Estimated by a model fitted to DFT

α-aluminum oxide, Al interstitial adjacent to F at an interstitial site by ML-predicted HSE06 => E_bind for (Alᵢ–Fᵢ)′′ formed from Alᵢ′ + Fᵢ′ (isolated defects minus complex) 0.4 eV
bixbyite In2O3 (Ia-3), Si on O's site next to interstitial Co by ML-predicted HSE06 => E_bind for neutral pair from neutral constituents (isolated defects minus complex) 1.43 eV
molybdenite (molybdenum disulphide) (P6₃/mmc, #194), F-on-S substitution adjacent to Ni at an interstitial site by surrogate HSE06 => E_bind for (F_S–Niᵢ)• formed from F_S× + Niᵢ• (isolated defects minus complex) 0.35 eV
beta-Si3N4 (P63/m), Li on Si's site next to interstitial O by surrogate HSE06 => E_bind for (Li_Si–Oᵢ)′′′′′ formed from Li_Si′′′ + Oᵢ′′ (isolated defects minus complex) -1.85 eV
cubic scandia (Ia3̄, #206), Ni-on-Sc substitution adjacent to the Sc vacancy by estimated HSE06 => E_bind for (Ni_Sc–V_Sc)× formed from Ni_Sc× + V_Sc× (isolated defects minus complex) 1.03 eV
tetragonal rutile stannic oxide, Ba-on-Sn substitution adjacent to the O vacancy by ML-predicted HSE06 => E_bind for neutral pair from neutral constituents (isolated defects minus complex) 5.34 eV
IGZO (InGaZnO₄) (P2/m, #10), B-on-Ga substitution adjacent to a Ba-on-In substitution, alloy with ordered site occupancy by ML-HSE06 => E_bind for (B_Ga–Ba_In)′ formed from B_Ga× + Ba_In′ (isolated defects minus complex) 0.47 eV
low quartz (silicon dioxide), O vacancy adjacent to F at an interstitial site by surrogate HSE06 => E_bind for (V_O–Fᵢ)′ formed from V_O× + Fᵢ′ (isolated defects minus complex) 0.49 eV
HfO2 (Pca21), La on Hf's site next to interstitial O by ML-estimated HSE06 => E_bind for (La_Hf–Oᵢ)′′′ formed from La_Hf′ + Oᵢ′′ (isolated defects minus complex) 0.37 eV
silicon (Si), C at an interstitial site adjacent to Mn at an interstitial site by ML-HSE06 => E_bind for neutral pair from neutral constituents (isolated defects minus complex) 2.25 eV
3C-silicon carbide (F4̄3m, #216), N-on-C substitution adjacent to Co at an interstitial site by ML-HSE06 => E_bind for Fermi energy at mid-gap (isolated defects minus complex) -0.58 eV
aluminum nitride (AlN), Hf-on-Al substitution adjacent to a Nb-on-Al substitution by ML-predicted HSE06 => E_bind for (Hf_Al–Nb_Al)• formed from Hf_Al• + Nb_Al× (isolated defects minus complex) 0.54 eV
zinc-blende ZnSe (F-43m), In on Zn's site next to interstitial Co by ML-HSE06 => E_bind for neutral pair from neutral constituents (isolated defects minus complex) 0.19 eV
cubic yttria, N-on-O substitution adjacent to a Ti-on-Y substitution by surrogate HSE06 => E_bind for (N_O–Ti_Y)••• formed from N_O•• + Ti_Y• (isolated defects minus complex) 0.52 eV
MgO (Fm-3m), Cl on O's site next to Fe on Mg's site by ML-estimated HSE06 => E_bind for (Cl_O–Fe_Mg)• formed from Cl_O• + Fe_Mg× (isolated defects minus complex) 0.34 eV
rutile titania (P4₂/mnm, #136), F-on-O substitution adjacent to Cu at an interstitial site by ML-predicted HSE06 => E_bind for neutral pair from neutral constituents (isolated defects minus complex) 0.15 eV